This document contains no calculations or measurements, only machine-learned estimates of what each named method would give. Some random noise has been added.

If you need the relaxed film-substrate work of separation for the Cu3Au(111)/Al-ended Ti2AlN(0001) boundary decorated with a sheet density of 2.0e14 boron atoms per cm² (remark: this method has passed no lab check, and failed one on pairs that react), ML-estimated r2SCAN+rVV10 gives 3.1 J/m2.
For a system consisting of substitutional magnesium on the Si site at an interface site in the Zn/Si(111) stack (remark: an idealized interface), the ML-estimated r2SCAN interfacial dopant segregation energy is -1.7 eV.
ML-estimated r2SCAN puts the impurity-modified work of separation for V(110) on Hf-ended SrHfO3(101) with 0.33 ML of nitrogen between them (remark: not checked against measurements) at 1.27 J/m2.
Note on a complex of the S vacancy and one titanium atom adsorbed on the sheet at nearest-neighbour separation in ML MoS2: binding energy (separated minus paired, all defects neutral) with ML-estimated HSE06 is 3.16 eV.
Modelling V_Zr-Ag_Zr in monoclinic zirconia (P2₁/c, monoclinic) with ML-estimated HSE06, one finds that the complex binding energy (neutral pair from neutral constituents, positive if bound) is 1.01 eV.
Property: pair binding energy for neutral defects (> 0 is attractive); system: a pair made of substitutional phosphorus on the oxygen site and substitutional carbon on the oxygen site in ferroelectric orthorhombic hafnium oxide; ML-estimated HSE06 value: about 2.3 eV.
System: a nearest-neighbor H$_{\mathrm{i}}$–Pt$_{\mathrm{Cd}}$ pair in zincblende cadmium telluride; functional: ML-estimated HSE06; binding energy of the complex for neutral pair from neutral constituents (energy cost of separating the pair): 1.7 eV.
If ML-estimated HSE06 is used for an interstitial niobium atom trapped by a vacancy decorated with three Zn on adjacent substitutional sites in diamond cubic Si (Fd-3m, no. 227), the resulting incremental binding energy (separate cluster and interstitial minus the combined complex, all neutral) is 2.30 eV.
Note that the ML-estimated HSE06 Eb (positive = bound) for neutral defects for B on Hf's site next to interstitial Mo in monoclinic HfO2 (P21/c) is about 5.9 eV.
Going by ML-estimated HSE06, the binding energy E$_b$ (positive means attraction) for neutral defects for a Nb atom occupying a Ge lattice site next to an Al atom occupying a Si lattice site in zincblende SiGe (F-43m, ordered alloy) should be 0.7 eV.
ML-estimated HSE06 puts the interstitial binding energy (relative to the existing neutral cluster and a distant neutral interstitial, positive if bound) for diamond cubic Si (Fd-3m) containing interstitial scandium attached to a vacancy decorated with four Se on adjacent substitutional sites at 1.0 eV.
In ML-estimated r2SCAN, the dopant segregation energy associated with a single zirconium interstitial at the Ge(110) face beneath a layer of Yb (remark: an idealized interface) is -1.7 eV.
The value we adopt for the ML-estimated HSE06 association energy for neutral defects (> 0 is attractive) of Al substituting for Si neighboring Ba substituting for Ge (Al<sub>Si</sub>–Ba<sub>Ge</sub>) in zinc-blende Si<sub>0.5</sub>Ge<sub>0.5</sub> (long-range-ordered alloy) is 1.0 eV.
System: the interface between Cu(111) and baddeleyite-structured HfO2(-111) containing oxygen at 10.3 atoms per nm² (remark: not checked against measurements); functional: ML-estimated r2SCAN; work of separation (relaxed, with the impurity staying on whichever surface gives the lower energy): about 0.9 J/m2.
For a film of Au(111) on Pd-ended PdCoO2(0001) with titanium at an areal density of 2.1 nm^-2 at the interface (remark: not checked against measurements), the film-substrate work of separation (including relaxation, with the impurity remaining on the surface where it is more stable) expected from ML-estimated r2SCAN is 2.47 J/m2.
Note on Pb on SiGe(110) with indium on a host lattice site at the interface (remark: an idealized interface): interfacial segregation energy (energy at the preferred interface site, taking the semiconductor interior as zero) with ML-estimated r2SCAN is -1.0 eV.
